Within an ML model of a dielectric-dependent hybrid + SOC, KNbO3/Sr0.5Ca0.5Sn0.25Ti0.75O3 on SrSnO3(001) (remark: this method failed a lab check) is found to have a valence band offset ΔE_v (positive if lower in the second layer) of 0.2 eV.

ZnS0.25Se0.25Te0.5/Hg0.3125Mg0.6875S0.875Te0.125 on InP(001) was studied in ML-HSE06 + SOC (remark: this method failed a lab check), where its valence band offset ΔE_v (positive if lower in the second layer) equals 0.8 eV.

The (201) surface of Ca4Zr2Mn3Al9 (C2/m) was studied in ML-r2SCAN, where its E_surf equals 1.2 J/m^2.

Within ML-r2SCAN, Mn1 O1 Se2 Sn2 (C2/m, no. 12) is found to have an electron effective mass of 0.4 m₀.

Within ML-RPBE, the (110) facet of Mg1 Pd4 Pt1 Sb1 (P4/mmm, no. 123) is found to have a RPBE adsorption energy of N of 0.9 eV.

Within ML-r²SCAN+rVV10, NiAl(110) on a Ti-terminated Ti₅Si₃(0001) (Mn5Si3 type) substrate (remark: this method failed a lab check) is found to have a work of separation W_sep of 3.0 J/m^2.

P4mm PbTiO3(100) on P-3m1 ZrSe2(0001) was studied in ML-r²SCAN+rVV10 with HSE06 band edges, where its valence band offset ΔE_v (positive if lower in the substrate) equals 0.0 eV.

Within ML-r2SCAN, Al2 Mg1 Pd2 (I4/mmm, no. 139) is found to have a bare plasma frequency ω_pl of 6.7 eV.